Estimates, from a fitted model

compound | ML-estimated stiffness coefficient C44 [gigapascals]
F2 = 1.66
Eu2ErSi2 (europium erbium silicide) = 35.3
intermetallic Ta0.9Mo0.1 = 78
Ho3Ru3B2Rh10 = 76
IrBr2 (Pa-3) = 12.5
O0.75C0.25Ag (Pm-3m) = 15.0
cubic Hf(TeO4)2 (P213, no. 198) = 63
intermetallic NiAg = 71
tetragonal intermetallic HfVPt2 (P4/mmm, no. 123) = 111
FSn2 = 11.7
BaCsBrF8 = 7.6
Hf0.9Y0.1O1.909 (hafnium yttrium oxide) = 74
Co4Ge5 (cobalt germanide) = 82
PrSb2Pd2 = 29.2
Sm0.9Ho0.1I3 (samarium holmium iodide) = 9.5
Cr0.75In0.25Te = 22.4
intermetallic YAg0.85Er0.15 = 27.6
intermetallic Co0.8Mn0.2 = 130
LuNi2Si2C = 75
cubic Zn0.95Sb0.05Sn3 (Pm-3m, no. 221) = 19.5
CeO6 (cerium oxide) = 12.3
TaMnV = 78
CsYb2.61Ce0.39F10 (cesium ytterbium cerium fluoride) = 26.6
cubic intermetallic Zn0.97Cd0.03Au (Pm-3m, no. 221) = 52
K8SnO6 (potassium tin oxide) = 16.0
HfO (hafnium oxide) = 139
BaGa2O4 (barium gallium oxide) = 34.9
intermetallic Ru0.75Pd0.25 = 138
intermetallic YIn12 = 14.5
intermetallic GaPd3 = 80
intermetallic Ni2Mn1.7In0.3 = 90
ScSiPt = 89